Estimates, from a fitted model

# ML-estimated highest Γ-point phonon frequency [cm⁻¹]; ML-estimated Young's modulus E [GPa]
PbNCl: 1112 41.3
LiBr₀.₇₂Cl₀.₂₈: 211 42.5
FeCoCuO4: 669 154
Lu0.7Tb0.3H1.96N0.02: 1258 141
P2NiSe7: 457 32.3
tetragonal LaCuAu (space group I4₁md, no. 109): 169 57
KAgS₅: 469 22.8
Li2PtSe3: 294 48.2
ScFTeO₄: 886 120
BaCr₁₂O₁₉: 686 255
EuBa2Sb2: 124 45.2
Sr₂CaWS₆: 456 61
CoTcO₃: 669 194
Sb₂W₀.₉₆Mo₀.₀₄O₆: 915 97
Si₃Cl₈: 589 10.3
C0.96N0.04: 1769 241
KBr3: 238 12.2
Sc₂Se₃: 284 82
ScSr₀.₈Fe₀.₂O₂.₆₂: 703 190
Sm₀.₉₉La₀.₀₁Mg₂Sb₂: 249 75
YYbSr₂O₅: 652 152
Cu₀.₅Ni₁.₅O₄Si: 945 203
InSCl: 341 35.6
Cs₂NaH₆N₃: 2879 25.5